At the ML-r2SCAN level, Ca₄La₁₅In₉Si₇Rh₃ (P6̄2m) shows a shear modulus G of 29.1 GPa.
According to ML-r²SCAN+rVV10, amorphous Al₀.₅Si₀.₄₅Mg₀.₀₅O₁.₇ (remark: a learned potential made the glass) has an elastic modulus of 98 GPa.
At the ML-r²SCAN+rVV10 level, TiO₂(110) (P4₂/mnm) with a monoclinic Sc₂Si₂O₇(110) overlayer (remark: this method failed a lab check) shows a work of separation W_sep of 0.80 J/m^2.
According to ML-r²SCAN+rVV10, Co₄Ge₃Si (P2₁/m) has a shear modulus G of 99 GPa.
At the ML-r2SCAN level, La₂GaGe₂ (C2/m) shows a ħω_p of 1.89 eV.
According to ML-r²SCAN+rVV10, disodium disulfide (P2₁/c) has a predicted energy band gap of 1.86 eV.
According to ML-r²SCAN+rVV10, the Na(110)/CrB-structured YSi(010) interface (remark: this method failed a lab check) has a work of separation W_sep of 0.76 J/m^2.
At the ML-r²SCAN+rVV10 with HSE06 band edges level, the cubic LiCl(100)/orthorhombic Sr₂SnS₄(010) interface shows a valence band offset (LiCl relative to Sr₂SnS₄) of -2.08 eV.
According to ML-r2SCAN, the (107) surface of Th₃Cu₄V₄O₂ (I4/mmm) has a work function of 3.37 eV.
According to ML-r²SCAN+rVV10, the (100) surface of SSe (P2) has a specific surface energy of 0.16 J/m^2.
At the ML-r²SCAN+rVV10 level, K(110) on Sr-ended SrHfO3(010) (orthorhombic perovskite structure) (remark: this method failed a lab check) shows a work of separation W_sep of 0.41 J/m^2.
At the ML-r²SCAN+rVV10 level, Rb₂BeGeBr₆ (R3) shows an electron effective mass of 0.84 m_0.
According to ML-r2SCAN, indium metaphosphate (Cc) has a B0 of 47.9 GPa.
According to ML-r2SCAN, Zr3O2 (Cmc21) has a heat of formation of -2.29 eV per atom.
At the ML-HSE06 level, K₂UInBr₆ (R3) shows a predicted energy band gap of 3.10 eV.
According to ML-r2SCAN, Nb₅Pt₄ (I4/m) has a ħω_p of 3.70 eV.
At the ML-r2SCAN level, YMgSn₆ (Amm2) shows a heat of formation of -0.19 eV per atom.
At the ML-RPBE level, the (101) surface of BaIr₂Al₅ (P2₁/m) shows a ΔE_C (RPBE) of 2.58 eV.
At the ML model of a learned potential level, amorphous Al52Si34Y14 oxide shows a mass density of 3.00 g cm⁻³.
According to ML-r2SCAN, a film of SrCo on amorphous HfSiO₄ (remark: a learned potential made the glass) has a work of separation with slabs frozen at the interface geometry of 2.15 J/m^2.
According to ML-r2SCAN, a neutral Ta vacancy in MnTa3Al4 (I4/mmm) (Ta-rich) has a formation energy of 1.66 eV.
At the ML-r²SCAN+rVV10 level, the neutral point defect v_Se in Pu₄HgTe₃PtSe₃ (P4/mmm) (Se-rich regime) shows a formation energy of 3.61 eV.
According to ML-r2SCAN, the (112) surface of YRh₂SiC (Cmcm) has a work function of 4.15 eV.
At the ML-r2SCAN level, the (101) surface of ErBiW₂O₉ (Pnma) (remark: 4f levels left out) shows a valence band maximum below the vacuum level of 7.09 eV.